Machine-learning estimates for real and hypothetical materials

ML-r2SCAN+rVV10 predicts that Co₂NiRhSb₂ in R3m has a D(EF) of 0.438 per eV per atom.